C12H8N2O7Se (space group Cc) by ML-r2SCAN+rVV10 → hole mass 8.7 m_e
KMn(SeO<sub>4</sub>)<sub>2</sub> (space group C2/m) by ML-DFT (r2SCAN) → hole mass 8.8 m_e
VOCl<sub>3</sub> (space group Pnma) by ML-r2SCAN+rVV10 → hole mass 5.5 m_e
Si44Sn26 (space group P-1) by ML-r2SCAN+rVV10 → hole mass 0.35 m_e
C<sub>11</sub>H<sub>21</sub>BrCl<sub>4</sub>B<sub>2</sub> (space group Cmc2<sub>1</sub>) by ML-r2SCAN+rVV10 → hole mass 12.6 m_e
Lu2O2(O2) (space group P21/c) by ML-DFT (r2SCAN) → hole mass 2.12 m_e
monazite NdPO<sub>4</sub> by ML-DFT (r2SCAN) → hole mass 4.6 m_e
V6BrClF14 (space group P-42m) by ML-r2SCAN+U+rVV10 → hole mass 12.4 m_e
YMnH<sub>5</sub> (space group Cmcm) by ML-DFT (r2SCAN) → hole mass 3.3 m_e
K<sub>2</sub>VO(P<sub>2</sub>O<sub>7</sub>) (space group P4bm) by ML-r2SCAN+U → hole mass 12.2 m_e
SrCrO<sub>4</sub> (space group P2<sub>1</sub>/c) by ML-DFT (r2SCAN) → hole mass 7.2 m_e
O<sub>10</sub>H<sub>8</sub>N<sub>2</sub> (space group P2<sub>1</sub>/c) by ML-r2SCAN+rVV10 → hole mass 22.0 m_e